According to ML-r2SCAN, Cr$_{2}$Cs$_{3}$H$_{9}$ in P$\bar{3}$m1 has a m$_{e}$* of 2.01 mₑ.